{"formula": "Tl4PbBi3", "sg": "I4/mcm", "xc": "ML-DFT (r2SCAN)", "−ε′/ε″ (633 nm)": 0.57}
{"formula": "Ac2 Se1 Te1", "sg": "R-3m, No. 166", "xc": "ML-r2SCAN+rVV10", "−ε′/ε″ (633 nm)": 0.69}